These notes report only estimates from a machine-learned model of what the named methods would give, not calculations or measurements. Some random noise has been added.

This section concerns one N atom in place of a host Si atom at the interface between Hf4CuSi4 (relaxed from COD 7213544) and Si(001) (remark: an idealized interface), whose interface segregation energy in ML-predicted r²SCAN is about -2.2 eV.
We report the ML-predicted r²SCAN solute segregation energy (energy with the dopant at its preferred interface site less that with it in the semiconductor) for an interface between NiGe and SiGe(001) containing an interstitial N atom (remark: an idealized interface) as -1.69 eV.
As for TiN on Ge(110) with interstitial Mn at the interface (remark: an idealized interface), the segregation energy (energy change on moving the dopant from inside the semiconductor to its most stable interface site) with ML-predicted r²SCAN comes out at about -3.5 eV.
The entry for an interstitial Mo atom at the junction of TiPt3 and Si(001) (remark: an idealized interface) records the ML-predicted r²SCAN segregation energy (final minus initial energy as the dopant leaves the semiconductor interior for the best interface site) as about -1.2 eV.
For a system consisting of Na at an interstitial site at the junction of amorphous Lu0.8Ti0.2O1.6 and Si(001) (remark: an idealized interface; a learned potential made the glass), the ML-predicted r²SCAN interfacial segregation energy is -2.9 eV.
Turning to the ReSi/SiGe(001) interface with S at an interstitial site (remark: an idealized interface), the ML-predicted r²SCAN interfacial dopant segregation energy amounts to -3.9 eV.
As for a single Cr interstitial placed at the Nb3Ge-on-Si(111) interface (remark: an idealized interface), the dopant segregation energy (best interface site relative to the semiconductor interior, negative if the interface is preferred) with ML-predicted r²SCAN comes out at -2.3 eV.
Checked the ML-predicted r²SCAN dopant segregation energy (positive if the dopant prefers the semiconductor interior to every interface site) for the N interstitial sitting between the Ca (fcc) film and the Si(111) surface (remark: an idealized interface) and got about -2.7 eV.
As for interstitial S sitting between the Ti3Rh5 film and the Si(110) surface (remark: an idealized interface), the minimum segregation energy (interface minus semiconductor interior, at the most favourable site) with ML-predicted r²SCAN comes out at -2.8 eV.
For the Ru interstitial in the interfacial region of Ir/Si(111) (remark: an idealized interface), ML-predicted r²SCAN gives the interface segregation energy (referenced to the dopant inside the semiconductor, negative if the best interface site attracts it) as about -1.3 eV.
Question: For an extra Zn atom between lattice sites where Ni3Sn4 meets Ge(110) (remark: an idealized interface), what is the segregation energy per dopant atom in ML-predicted r²SCAN? Answer: about -2.2 eV.
For the FeGe (FeSi type)/Ge(110) interface with Bi on a host lattice site (remark: an idealized interface), the interfacial segregation energy at the ML-predicted r²SCAN level of theory is about -1.5 eV.
Turning to substitutional Ga on the Si site at the plane of contact between Tl and SiGe(110) (remark: an idealized interface), the ML-predicted r²SCAN bulk-to-interface segregation energy amounts to -0.23 eV.
Using ML-predicted r²SCAN, we find that the bulk-to-interface segregation energy for interstitial Cu at an interface site in the TiSi/Ge(111) stack (remark: an idealized interface) is -1.2 eV.
If you need the segregation energy per atom (most stable interface position minus a position inside the semiconductor) for the Be_Si substitutional defect at the interface between amorphous Ga0.9Al0.1O1.5 and Si(001) (remark: an idealized interface; a learned potential made the glass), ML-predicted r²SCAN gives -0.42 eV.
